A machine-learned model estimated all of the following values to approximate the stated functional; they are not calculations or measurements. Some random noise has been added.

ML-estimated HSE06 binding energy (drop in energy from two distant neutral defects to one neutral pair) for W on the Ge sublattice as a nearest neighbour of the Ga_Ge substitutional defect in SiGe: about 0.4 eV.
Here the pair binding energy (energy of the isolated neutral defects minus that of the neutral pair) for bulk 2H-WSe2 containing Cr on the W sublattice and H at an interstitial site as nearest neighbours is given by ML-estimated HSE06 as 1.13 eV.
With ML-estimated HSE06, the complex binding energy (sum of the two neutral formation energies minus that of the neutral pair) for As on the Zn sublattice adjacent to one Ta atom in an interstitial position in wurtzite ZnO is 2.90 eV.
In the case of the interface between NiAl(110) and Mo2C(111) (ζ-Fe2N structure) containing C at 1/4 monolayer coverage (remark: not checked against measurements), the interfacial work of separation (both surfaces relaxed, impurity retained by the one that binds it more strongly) from ML-estimated r2SCAN is 2.4 J/m².
Density functional theory with ML-estimated HSE06 puts the defect-pair binding energy for the 1NN complex of Mn on the Al sublattice with the vanadium interstitial in wurtzite AlN (remark: all defects neutral) at 2.4 eV.
Applied to the Cd(0001)/B-ended Mo2B(001) (CuAl2 structure) junction incorporating 0.80 ML of H (remark: this method has passed no lab check, and failed one on pairs that react), ML-estimated r2SCAN+rVV10 gives the relaxed adhesion energy (work per area to split the interface, minimized over which surface keeps the impurity) as 0.9 J/m2.
When the Sc_Ge substitutional defect paired with Co at a site normally held by Ge at nearest-neighbour distance in SiGe (F-43m) is treated with ML-estimated HSE06, the association energy (energy released on pairing, with all species neutral) is 1.0 eV.
The value we adopt for the ML-estimated r2SCAN+rVV10 relaxed work of separation of Pd(111) on SiO2(101) (α-cristobalite structure) with 9.8 atoms of O per square nanometre where the two meet (remark: this method failed a lab check: a work of adhesion's change between two substrates) is 0.3 J/m².
In this work, the cluster binding energy (isolated neutral vacancy and dopants minus the neutral cluster) for the dopant-decorated vacancy B2Mg2V in Si (Fd-3m) at the ML-estimated HSE06 level is 4.2 eV.
The ML-estimated r2SCAN number for the segregation energy (negative when the best interface site is more stable than a site inside the semiconductor) of the PtGe/Si(111) heterointerface hosting an extra Al atom between lattice sites (remark: an idealized interface) is -2.28 eV.
For an overlayer of Os(0001) on fluorite-type CaF2(111) with N at 1/4 monolayer coverage at the buried interface (remark: this method failed a lab check: a work of adhesion's change between two substrates), the ML-estimated r2SCAN+rVV10 relaxed adhesion energy (work per area to split the interface, minimized over which surface keeps the impurity) is 0.5 J/m².
The value we adopt for the ML-estimated HSE06 binding energy (cost of moving the two defects far apart, all species neutral) of the Ru-on-Ge substitution and an extra W atom between lattice sites in adjacent positions in the germanium lattice is about 1.7 eV.
The dopant segregation energy for a single As atom replacing Si at the plane of contact between NbH2 and Si(110) (remark: an idealized interface), according to ML-estimated r2SCAN, is -0.3 eV.
For the Ir(111)/wolframite-type MgWO4(010) interface after the addition of 13.8 atoms/nm² of B (remark: not checked against measurements), the relaxed separation work (lower of the values for leaving the impurity on the film or on the substrate) at the ML-estimated r2SCAN level of theory is about 1.24 J/m2.
